RuZn3 on a GaN(0001) substrate
functional: ML-DFT-r2SCAN
areal energy density of the interface: 1.32 J m⁻²

HfNi2Si2 on a Ge(111) substrate
functional: ML-DFT-r2SCAN
areal energy density of the interface: 1.07 J m⁻²

ScB12 on a ZnS(110) substrate
functional: ML-DFT-r2SCAN
areal energy density of the interface: 1.57 J m⁻²

VIr on AlN(0001)
functional: ML-DFT-r2SCAN
areal energy density of the interface: 2.22 J m⁻²

Mg2La on SiGe(110)
functional: ML-DFT-r2SCAN
areal energy density of the interface: -0.69 J m⁻²

TiB2 on a 4H-SiC(0001) substrate
functional: ML-DFT-r2SCAN
areal energy density of the interface: 1.49 J m⁻²

ZrNi3 on Ga2AsP(110)
functional: ML-DFT-r2SCAN
areal energy density of the interface: 0.70 J m⁻²

HfNi2Ga on Si(001), with segregated Bi
functional: ML-DFT-r2SCAN
areal energy density of the interface: 0.70 J m⁻²

VPd3 on a Si(111) substrate
functional: ML-DFT-r2SCAN
areal energy density of the interface: -0.98 J m⁻²

Ga on c-BN(001)
functional: ML-DFT-r2SCAN
areal energy density of the interface: 4.28 J m⁻²

HfIr3 on ZnO(0001)
functional: ML-DFT-r2SCAN
areal energy density of the interface: -0.52 J m⁻²

TiB on an AlN(0001) substrate
functional: ML-DFT-r2SCAN
areal energy density of the interface: 2.18 J m⁻²